Rough figures, taken from calculations and perturbed at random

[approximate HSE06] polar orthorhombic hafnium oxide, diffusion of interstitial Cr, q=0, unpaired electrons: 2 (remark: If the spin changes on the way, to 4 unpaired electrons, the barrier in r2SCAN could be as low as 1.75 eV; If the spin changes on the way, to 4 unpaired electrons, the barrier in HSE06 could be as low as 1.60 eV): [0 0 1] migration barrier = 2.23 eV
[approximate r2SCAN] bulk 2H-molybdenum disulfide, diffusion of interstitial Al, q=+1: migration energy barrier E_m parallel to the (0 0 1) plane = 1.22 eV
[approximate HSE06] zinc-blende ZnTe, diffusion of interstitial Ti, q=+1, unpaired electrons: 3: 3D migration barrier = 1.95 eV
[approximate HSE06] anatase titanium dioxide, diffusion of interstitial Br, q=-1: migration energy barrier E_m parallel to the (0 0 1) plane = 1.02 eV
[approximate HSE06] β-silicon nitride, diffusion of interstitial Ga, q=+1: [0 0 1] migration barrier = 0.01 eV
[approximate r2SCAN] zinc-blende cadmium telluride, Sc–vacancy pair moving on the Cd sublattice, q=-1: 3D migration barrier = 1.31 eV
[approximate HSE06] rhombohedral yttrium oxyfluoride, diffusion of interstitial Mn, q=+2, unpaired electrons: 5 (remark: In r2SCAN the search met a form with two or more host atoms on other elements' sites, 2.6 eV under the path's top): migration energy barrier E_m parallel to the (0 0 1) plane = 2.95 eV
[approximate r2SCAN] zinc-blende aluminum arsenide, Sb–vacancy pair moving on the As sublattice, q=-1: 3D migration barrier = 3.2 eV
[approximate HSE06] Al2O3 (R-3c), Au migration by the interstitial mechanism, corundum, charge -1 (remark: In r2SCAN a form with the displaced host atom further from the guest, or the host further rearranged, lies up to 0.1 eV below the lowest compact form): 3D migration barrier = 1.08 eV
[approximate r2SCAN] bixbyite yttrium oxide, diffusion of interstitial Si, q=0: 3D migration barrier = 1.3 eV
[approximate r2SCAN] 4H-silicon carbide, Al–vacancy pair moving on the Si sublattice, q=-1, unpaired electrons: 2: migration energy barrier E_m parallel to the (0 0 1) plane = 5.01 eV
[approximate r2SCAN] BN (P63/mmc), As migration by the vacancy mechanism, hexagonal, on N's site, paired with a vacancy of N, charge +1: migration energy barrier E_m parallel to the (0 0 1) plane = 4.38 eV